Rough figures, taken from calculations and perturbed at random.

Approximate HSE06 hybrid DFT transition level above valence band (+1/0) for lutetium replacing hafnium neighboring a vacancy on the oxygen sublattice (Lu_{Hf}–V_{O}) in monoclinic HfO₂ (P2₁/c): about 3.96 eV.
With approximate HSE06 hybrid DFT, the segregation energy (from the interior of GaAs) for B in place of Al or Ga at the interface of Al0.5Ga0.5As on GaAs(001) (1.56×10¹⁴ per cm²) is about 0.05 eV.
System: Auᵢ migration in ordered crystalline InGaZnO₄ (P2/m, charge state +1) (remark: r2SCAN's barrier changed by +0.31 eV from the smaller supercell to the larger, so it may not be converged in the cell's size); functional: approximate r2SCAN meta-GGA; upper bound on the migration barrier (in all three dimensions): 2.87 eV.
Property: hole barrier from the first layer into the second; system: In0.6875Ga0.3125As0.5625P0.4375/In0.375Al0.625As on InP(001); approximate HSE06 + spin-orbit coupling value: -0.14 eV.
We report the approximate r2SCAN meta-GGA unrelaxed work of separation for largely disordered NiTl deposited on a-ZrO₂, with 4.5 O/nm² at the interface (remark: a learned potential made the glass) as about 1.11 J/m².
Approximate r2SCAN (VASP, on a learned potential's structure, coarse mesh) predicts the segregation energy per defect for the S-decorated Σ3(111) GB in Rh (interstitial position 1) to be -0.45 eV.
Approximate HSE06 + spin-orbit coupling predicts the shift of the electron barrier for the In-for-Si substitution in layer 2 of a-Ti₀.₅₀Si₀.₅₀/Si interface sample 7 (site 2, NN: 1 Ti + 4 Si) to be about 0.03 eV.
